Task: estimate the ML-r²SCAN result for ScNi2 in Fd-3m (remark: without LO-TO splitting).
Answer: top zone-centre optical mode 329 1/cm

Task: estimate the ML-r²SCAN result for Li6Sr3Ta2O11 in Pmma (remark: without LO-TO splitting).
Answer: top zone-centre optical mode 811 1/cm

Q: What does ML-r²SCAN give for monoclinic LiMnFeO3 in Cm, #8 (remark: without LO-TO splitting)?
A: The top zone-centre optical mode is 634 1/cm.

Q: What does ML-r²SCAN give for LuThBe2Ga3Co3 in I4/mmm (remark: without LO-TO splitting)?
A: The top zone-centre optical mode is 513 1/cm.

Task: estimate the ML-r²SCAN result for monoclinic KBa2PuO6 in Pc, #7 (remark: without LO-TO splitting).
Answer: top zone-centre optical mode 718 1/cm

Q: What does ML-r2SCAN+U give for trigonal CaCu(CO3)2 in P-3, #147 (remark: without LO-TO splitting)?
A: The top zone-centre optical mode is 1475 1/cm.

Task: estimate the ML-r²SCAN result for rhombohedral Zn2In2Ag3BF16 in R-3m, #166 (remark: without LO-TO splitting).
Answer: top zone-centre optical mode 837 1/cm

Task: estimate the ML-r2SCAN+rVV10 result for trigonal La6ZnGePbS14 in P3, #143 (remark: without LO-TO splitting).
Answer: top zone-centre optical mode 403 1/cm

Task: estimate the ML-r²SCAN result for orthorhombic Ca4NF5 in Immm, #71 (remark: without LO-TO splitting).
Answer: top zone-centre optical mode 493 1/cm

Task: estimate the ML-r2SCAN+rVV10 result for tetragonal Rb2HfICl5 in I4mm, #107 (remark: without LO-TO splitting).
Answer: top zone-centre optical mode 329 1/cm

Task: estimate the ML-r2SCANh result for orthorhombic CaCe4N6 in Amm2, #38 (remark: without LO-TO splitting).
Answer: top zone-centre optical mode 578 1/cm

Task: estimate the ML-r²SCAN result for tetragonal In2CuSbPtO7 in P-42m, #111 (remark: without LO-TO splitting).
Answer: top zone-centre optical mode 684 1/cm

Task: estimate the ML-r2SCAN+U result for triclinic Zn2Fe3O8 in P-1, #2 (remark: without LO-TO splitting).
Answer: top zone-centre optical mode 701 1/cm

Q: What does ML-r²SCAN give for cubic ZrPt7 in Fm-3m, #225 (remark: without LO-TO splitting)?
A: The top zone-centre optical mode is 205 1/cm.

Q: What does ML-r²SCAN give for tetragonal Sr2Li2MgO2Se2 in I4/mmm, #139 (remark: without LO-TO splitting)?
A: The top zone-centre optical mode is 540 1/cm.

Task: estimate the ML-r2SCAN+U result for orthorhombic CuCrTiO4 in C2221, #20 (remark: without LO-TO splitting).
Answer: top zone-centre optical mode 734 1/cm

Q: What does ML-r2SCAN+U give for monoclinic TiMn4Nb3O16 in C2/c, #15 (remark: without LO-TO splitting)?
A: The top zone-centre optical mode is 829 1/cm.

Task: estimate the ML-r²SCAN result for orthorhombic Rb3BeAlSi2O8 in P21212, #18 (remark: without LO-TO splitting).
Answer: top zone-centre optical mode 1094 1/cm

Task: estimate the ML-r2SCAN+rVV10 result for monoclinic Zn4TeSe2S in C2/m, #12 (remark: without LO-TO splitting).
Answer: top zone-centre optical mode 294 1/cm

Q: What does ML-r²SCAN give for rhombohedral Sr3(BO3)(AsO4) in R3, #146 (remark: without LO-TO splitting)?
A: The top zone-centre optical mode is 1164 1/cm.

Task: estimate the ML-r2SCAN+rVV10 result for cubic Ba3PbS4 in Pm-3m, #221 (remark: without LO-TO splitting).
Answer: top zone-centre optical mode 174 1/cm

Task: estimate the ML-r²SCAN result for tetragonal ZrFe2Si2 in I4/mmm, #139 (remark: without LO-TO splitting).
Answer: top zone-centre optical mode 461 1/cm

Q: What does ML-r²SCAN give for monoclinic Cs8Na3Y3Hg2Sb8 in P21, #4 (remark: without LO-TO splitting)?
A: The top zone-centre optical mode is 210 1/cm.

Q: What does ML-r2SCAN+U give for FeCo2CuAu2S8 in Fmmm (remark: without LO-TO splitting)?
A: The top zone-centre optical mode is 398 1/cm.

Task: estimate the ML-r²SCAN result for Zn(NH2)F in Pmm2 (remark: without LO-TO splitting).
Answer: top zone-centre optical mode 3636 1/cm

Task: estimate the ML-r²SCAN result for monoclinic InTaO4 in C2/m, #12 (remark: without LO-TO splitting).
Answer: top zone-centre optical mode 915 1/cm

Task: estimate the ML-r²SCAN result for Lu3Mn6NiMo in P21/c (remark: without LO-TO splitting).
Answer: top zone-centre optical mode 294 1/cm

Q: What does ML-r2SCANh give for tetragonal MgHgBa2S4 in I-42m, #121 (remark: without LO-TO splitting)?
A: The top zone-centre optical mode is 367 1/cm.

Task: estimate the ML-r2SCAN+U result for CuCoF3 in Pmma (remark: without LO-TO splitting).
Answer: top zone-centre optical mode 485 1/cm

Task: estimate the ML-r2SCAN+rVV10 result for trigonal Bi2GeSe3 in P-3m1, #164 (remark: without LO-TO splitting).
Answer: top zone-centre optical mode 191 1/cm

Task: estimate the ML-r²SCAN result for orthorhombic TiBiSb in Fmmm, #69 (remark: without LO-TO splitting).
Answer: top zone-centre optical mode 237 1/cm

Task: estimate the ML-r²SCAN result for rhombohedral Hf5Co3Ni2Bi5 in R3m, #160 (remark: without LO-TO splitting).
Answer: top zone-centre optical mode 237 1/cm